Q: What does ML-DFT-r2SCAN give for N₅Pt₃S₂Y₉Zr₂ [P1, No. 1]?
A: The average linear thermal expansivity at T = 300 K is 8.9 ×10⁻⁶ K⁻¹.

Q: What does ML-DFT-r2SCAN give for Ba2SrFeN3 [Pm]?
A: The average linear thermal expansivity at T = 300 K is 12.1 ×10⁻⁶ K⁻¹.

Task: estimate the ML-DFT-r2SCAN result for BaCaSc2V2Ge2O14 [P-1].
Answer: average linear thermal expansivity at T = 300 K 8.1 ×10⁻⁶ K⁻¹

Task: estimate the ML-r2SCAN, quasi-harmonic to first order result for Al₂GeZr₃ [Cmcm, No. 63].
Answer: average linear CTE at 300 K (r2SCAN) 8.4 ×10⁻⁶ K⁻¹

Q: What does ML-DFT-r2SCAN give for B₆CeO₁₈Sr₇ [R3̄, No. 148]?
A: The average linear thermal expansivity at T = 300 K is 9.6 ×10⁻⁶ K⁻¹.

Q: What does ML-r2SCAN+U give for F₆GeNi [R3̄, No. 148]?
A: The average linear thermal expansivity at T = 300 K is 20.6 ×10⁻⁶ K⁻¹.

Task: estimate the ML-DFT-r2SCAN result for B₂Zr₃ [P4/mbm, No. 127].
Answer: average linear thermal expansivity at T = 300 K 6.5 ×10⁻⁶ K⁻¹

Q: What does ML-r2SCAN, quasi-harmonic to first order give for KO₁₂Sb₅ [R3m, No. 160]?
A: The average linear CTE at 300 K (r2SCAN) is 5.3 ×10⁻⁶ K⁻¹.

Q: What does ML-DFT-r2SCAN give for Al₃Zr₅ [P6₃/mcm, No. 193]?
A: The average linear thermal expansivity at T = 300 K is 7.6 ×10⁻⁶ K⁻¹.

Task: estimate the ML-DFT-r2SCAN result for BeCoP [Pnma, No. 62].
Answer: average linear thermal expansivity at T = 300 K 9.9 ×10⁻⁶ K⁻¹

Task: estimate the ML-r2SCAN, quasi-harmonic to first order result for ReSnZn [Cmcm, No. 63].
Answer: average linear CTE at 300 K (r2SCAN) 10.3 ×10⁻⁶ K⁻¹

Q: What does ML-r2SCAN, quasi-harmonic to first order give for As₂FePa [Cmcm, No. 63]?
A: The average linear CTE at 300 K (r2SCAN) is 11.0 ×10⁻⁶ K⁻¹.

Task: estimate the ML-r2SCAN+U result for FeMg₁₂O₁₃ [C2, No. 5].
Answer: average linear thermal expansivity at T = 300 K 10.1 ×10⁻⁶ K⁻¹

Q: What does ML-r2SCAN, quasi-harmonic to first order give for Ag₃La₄MgSiZr [Pnma, No. 62]?
A: The average linear CTE at 300 K (r2SCAN) is 12.3 ×10⁻⁶ K⁻¹.

Task: estimate the ML-r2SCAN, quasi-harmonic to first order result for B₈Nb₃Ti [P6/mmm, No. 191].
Answer: average linear CTE at 300 K (r2SCAN) 5.9 ×10⁻⁶ K⁻¹

Q: What does ML-r2SCAN, quasi-harmonic to first order give for B₂CdO₆Zr [R3̄, No. 148]?
A: The average linear CTE at 300 K (r2SCAN) is 4.9 ×10⁻⁶ K⁻¹.

Q: What does ML-DFT-r2SCAN give for Al₆Pd₂Ti [I4̄3m, No. 217]?
A: The average linear thermal expansivity at T = 300 K is 11.2 ×10⁻⁶ K⁻¹.

Task: estimate the ML-r2SCAN+rVV10 result for Ac2Te3 [R-3m].
Answer: average linear thermal expansivity at T = 300 K 12.0 ×10⁻⁶ K⁻¹

Q: What does ML-r2SCAN, quasi-harmonic to first order give for beryllium aluminate [I4̄, No. 82]?
A: The average linear CTE at 300 K (r2SCAN) is 2.7 ×10⁻⁶ K⁻¹.

Task: estimate the ML-DFT-r2SCAN result for Co₆PdPt₄Ta [C2, No. 5].
Answer: average linear thermal expansivity at T = 300 K 10.8 ×10⁻⁶ K⁻¹

Q: What does ML-r2SCAN+rVV10, quasi-harmonic to first order give for InORu₃ [Pm3̄m, No. 221]?
A: The average linear CTE at 300 K (r2SCAN) is 8.7 ×10⁻⁶ K⁻¹.

Task: estimate the ML-r2SCAN, quasi-harmonic to first order result for IrPt₂ [Cmcm, No. 63].
Answer: average linear CTE at 300 K (r2SCAN) 8.4 ×10⁻⁶ K⁻¹

Task: estimate the ML-r2SCAN, quasi-harmonic to first order result for C₁₅La₇TaV₂ [Imma, No. 74].
Answer: average linear CTE at 300 K (r2SCAN) 6.9 ×10⁻⁶ K⁻¹

Q: What does ML-r2SCAN, quasi-harmonic to first order give for rhodium diphosphide [P2₁/c, No. 14]?
A: The average linear CTE at 300 K (r2SCAN) is 5.6 ×10⁻⁶ K⁻¹.

Q: What does ML-r2SCAN, quasi-harmonic to first order give for Cs₂F₆InK [Fm3̄m, No. 225]?
A: The average linear CTE at 300 K (r2SCAN) is 24.7 ×10⁻⁶ K⁻¹.

Task: estimate the ML-DFT-r2SCAN result for Cs₃H₁₈N₉Y₂ [R3̄c, No. 167].
Answer: average linear thermal expansivity at T = 300 K 27.4 ×10⁻⁶ K⁻¹

Q: What does ML-DFT-r2SCAN give for Al₆NZr₆ [Fd3̄m, No. 227]?
A: The average linear thermal expansivity at T = 300 K is 8.2 ×10⁻⁶ K⁻¹.

Task: estimate the ML-DFT-r2SCAN result for holmium tantalate [C2/c, No. 15].
Answer: average linear thermal expansivity at T = 300 K 8.4 ×10⁻⁶ K⁻¹

Q: What does ML-DFT-r2SCAN give for Si₄Y₅ [Pnma, No. 62]?
A: The average linear thermal expansivity at T = 300 K is 10.6 ×10⁻⁶ K⁻¹.

Q: What does ML-r2SCAN+rVV10 give for AsGa₃S₃ [Pmn2₁, No. 31]?
A: The average linear thermal expansivity at T = 300 K is 7.7 ×10⁻⁶ K⁻¹.

Q: What does ML-DFT-r2SCAN give for B₂In₃Zr₉ [P3̄m1, No. 164]?
A: The average linear thermal expansivity at T = 300 K is 7.8 ×10⁻⁶ K⁻¹.

Task: estimate the ML-r2SCAN, quasi-harmonic to first order result for H₄Mg₂Ru [Cmcm, No. 63].
Answer: average linear CTE at 300 K (r2SCAN) 16.0 ×10⁻⁶ K⁻¹